Machine-learning estimates, not calculations

1. monoclinic HfO2, S at a site normally held by O paired with the C_i defect at nearest-neighbour distance: ML-HSE06 binding energy (positive if they attract) (S_O(-1) + C_i(-3) → S_O–C_i(-4)) 0.61 eV
2. β-Ga2O3, Nb_Ga-O_i pair: ML-predicted HSE06 (remark: shallow levels aren't counted) +2/0 ionization level above the VBM 2.14 eV
3. 3C-SiC (F-43m), As_C-Cr_i complex: surrogate HSE06 (remark: shallow levels aren't counted) location of ε(+2/+1) above the valence band edge 1.55 eV
4. diamond cubic Si (Fd-3m), interstitial Cl next to interstitial Fe: ML-HSE06 binding energy of the neutral pair 0.7 eV
5. corundum (Al2O3), Fe-on-Al substitution directly beside one F atom in place of a host O atom: ML-estimated HSE06 (remark: shallow levels aren't counted) ε(-2/-3) referenced to the valence band edge 7.69 eV
6. GaN (P63mc), Fe_int [+3], wurtzite: estimated r2SCAN migration barrier 1.49 eV